Calculated results with some random noise added

monoclinic HfO2, Si substituting for Hf adjacent to a single Al atom replacing Hf; approximate HSE06 (remark: some electrons of Al_Hf–Si_Hf(-3) may be the host's own; some electrons of Si_Hf(-2) may be the host's own); charge-conserving binding energy for Al_Hf(-1) + Si_Hf(-2) → Al_Hf–Si_Hf(-3): 0.14 eV